Machine-learning estimates, not calculations

Task: estimate the surrogate r²SCAN+rVV10 result for the interface between Ti(0001) and RuB$_2$(110) (remark: this method has passed no lab check, and failed one on pairs that react).
Answer: W$_{sep}$ 5.25 J/m2

Q: What does surrogate r²SCAN+rVV10 give for Pm-3m ThRh3(100) on Imm2 Cu2GeTe3(010)?
A: The W$_{sep}$ is 2.83 J/m2.

Q: What does surrogate r²SCAN+rVV10 give for Cmcm SrSn(111) on Pm-3m BaNbO3(100)?
A: The W$_{sep}$ is 1.27 J/m2.

Task: estimate the surrogate r²SCAN+rVV10 result for the interface between Ag(001) and CoSi(110) (remark: this method has passed no lab check, and failed one on pairs that react).
Answer: W$_{sep}$ 2.14 J/m2

Task: estimate the surrogate r²SCAN+rVV10 result for cubic RbCl(100) covered by orthorhombic Ca$_2$SnO$_4$(010).
Answer: W$_{sep}$ 0.67 J/m2

Q: What does surrogate r²SCAN+rVV10 give for R-3m Sb(0001) on Pm-3m ScAl3(111)?
A: The W$_{sep}$ is 0.92 J/m2.

Task: estimate the surrogate r²SCAN+rVV10 result for tetragonal Zr$_5$Te$_4$(110) covered by fluorite-type PtIn$_2$(111).
Answer: W$_{sep}$ 0.94 J/m2

Q: What does surrogate r²SCAN+rVV10 give for TiSi$_2$(010) (Fddd) covered by hexagonal Nd(0001)?
A: The W$_{sep}$ is 2.62 J/m2.

Q: What does surrogate r²SCAN+rVV10 give for cubic GeTe(110) covered by cubic LiI(111)?
A: The W$_{sep}$ is 0.29 J/m2.

Q: What does surrogate r²SCAN+rVV10 give for antifluorite Ir$_2$P(110) covered by hexagonal MoP(0001)?
A: The W$_{sep}$ is 4.8 J/m2.

Q: What does surrogate r²SCAN+rVV10 give for Fddd TiSi2(010) on I4/mcm Co2B(101)?
A: The W$_{sep}$ is 3.72 J/m2.

Task: estimate the surrogate r²SCAN+rVV10 result for tetragonal ZnF$_2$(100) covered by CaF2-type NiSi$_2$(110) (remark: this method failed a lab check: work of separation).
Answer: W$_{sep}$ 0.37 J/m2